{"formula": "monolayer HfSe2 on Ti(10-11)", "xc": "ML-r²SCAN+rVV10 with HSE06 band edges", "remark": "this method failed a lab check", "Schottky barrier to the conduction band [eV]": 0.30}
{"formula": "monolayer h-BN on RhTe2", "xc": "ML-r²SCAN+rVV10 with HSE06 band edges", "remark": "this method failed a lab check", "Schottky barrier to the conduction band [eV]": 3.83}